- BiFeO3 (No. 1): ML-r2SCAN+U (remark: without LO-TO splitting) highest-frequency Γ mode without LO–TO splitting 666 cm^-1
- amorphous silicon lanthanum tantalum oxide (La/(Si+La+Ta) = 0.13, Ta/(Si+La+Ta) = 0.04): ML-DFT-HSE06 (remark: a learned potential made the glass) predicted band gap E_g including band-tail states 5.77 eV
- BaSrZrP4Pd (No. 189): ML-DFT-r2SCAN resistivity ρ at 300 K 56 μΩ·cm
- Ru/β-Ga2O3(010) contact: ML-DFT-r2SCAN interfacial energy per unit area (γ_int) 2.95 J/m^2
- BiPbSr (No. 63): ML-r2SCAN+rVV10 intraband plasma frequency 4.73 eV
- Ta8Mo7S (P4mm): ML-r2SCAN+rVV10 modulus of rigidity (G) 90 GPa
- Zn4PS2Br (Pc), (10-3) surface: ML-DFT-r2SCAN surface energy 0.44 J/m^2
- (001)-oriented VYGe surface (No. 129): ML-DFT-r2SCAN E_vac − E_F 2.60 eV